Learned estimates of DFT results (not first-principles results).

- Al5Rh4Hf (P4/mmm, No. 123): ML-DFT-r2SCAN elastic constant C44 120.5 GPa